Estimated by a model fitted to DFT

A substitutional B impurity at the C site next to a substitutional Sn impurity at the Si site (B_C–Sn_Si) in 4H-carborundum was studied in estimated HSE06 hybrid DFT, where its pair binding energy for B_C[0] + Sn_Si[0] → (B_C–Sn_Si)[0] (energy released on pairing) equals 0.44 eV.

Within surrogate HSE06 hybrid DFT, a substitutional Sr impurity at the Hf site next to a substitutional Te impurity at the O site (Sr_Hf–Te_O) in monoclinic hafnium(IV) oxide (P21/c, no. 14) is found to have a pair binding energy for Sr_Hf[0] + Te_O[4+] → (Sr_Hf–Te_O)[4+] (energy released on pairing) of 3.71 eV.

A substitutional Zr impurity at the Ga site next to a Ga self-interstitial (Zr_Ga–Ga_i) in gallium mononitride (GaN) was studied in estimated HSE06 hybrid DFT, where its pair binding energy for Zr_Ga[+] + Ga_i[+] + e⁻ → (Zr_Ga–Ga_i)[+] (energy released on pairing) equals 0.38 eV.

P on Si's site next to interstitial Mn in diamond cubic Si (Fd-3m) was studied in surrogate HSE06 hybrid DFT, where its pair binding energy for P_Si[+] + Mn_i[0] + e⁻ → (P_Si–Mn_i)[0] (energy released on pairing) equals 0.38 eV.